Surrogate-model predictions

{"formula": "Pd20Te7 (11-20) (R-3)/Pd (100) (Fm-3m)", "xc": "surrogate r2SCAN+rVV10", "interfacial work of separation [J m⁻²]": 2.85}
{"formula": "P-6m2 ZrTe(11-20) on Pm-3m AuZn(110)", "xc": "surrogate r2SCAN+rVV10", "interfacial work of separation [J m⁻²]": 1.65}
{"formula": "PdTe (0001) (P63/mmc)/Bi2Se3 (0001) (R-3m)", "xc": "surrogate r2SCAN+rVV10", "remark": "this method failed a lab check: work of separation", "interfacial work of separation [J m⁻²]": 0.83}
{"formula": "In (110) (I4/mmm)/NaHoS2 (10-11) (R-3m)", "xc": "surrogate r2SCAN+rVV10", "remark": "this method failed a lab check: work of separation", "interfacial work of separation [J m⁻²]": 0.64}